ML estimates for known or invented materials (not first-principles results):

ML-r2SCAN+rVV10 predicts that a-Sn0.39Al0.26In0.2Ga0.15O1.7 (remark: a learned potential made the glass) has an average number of nearest neighbors per cation of 5.35.
ML-r2SCAN+rVV10 gives the Ba-Sr compound Ba3Sr2 (C2/c, #15) a Young's modulus of 14.8 GPa.
ML-r2SCAN+rVV10 and PBEsol+U predicts that TmPTeS3 (C2/m, #12) has a frequency of the strongest IR mode of 507 cm⁻¹.
ML-r2SCAN meta-GGA predicts that the Co-Zn compound CoZn5 (I4/mcm, #140) has a N(E_F) of 0.298 per eV per atom.
ML-r2SCAN+rVV10 gives Zn5As3F (I4/mcm) (at 300 K) a median speed of heat-carrying phonons of 1.85 km/s.
ML-r2SCAN+U predicts that silver copper rhodium chloride (Ag2CuRhCl7) (C2/c, #15) has a linear pressure coefficient of E_g of -45 meV/GPa.
ML-HSE06 hybrid DFT predicts that Ba3Sr3Te3Se2O (P-1, #2) has a birefringence of 0.041.
ML-r2SCAN+U gives potassium gadolinium copper oxide (KGdCuO3) (Immm, #71) an average sound speed v_avg of 3.18 km/s.
ML-r2SCAN+U+rVV10 predicts that indium fluoride (InF4) (P4_2/mnm, #136) has a highest long-wavelength LO phonon frequency ω_LO of 712 cm⁻¹.
ML-r2SCAN+rVV10 gives Pb2Sb2Te5 (P-3m1, #164) an electron effective mass m_e* along the c direction of 0.64 m₀.
ML-r2SCAN meta-GGA predicts that ZrNi4 (Pnma) has an atomisation energy per atom including spin-orbit effects of 5.10 eV per atom.
ML-r2SCAN+rVV10 shifted to the HSE06 gap gives lithium silver cerium bromide (LiAgCeBr6) (P-31c, #163) a RI at 589 nm of 2.67.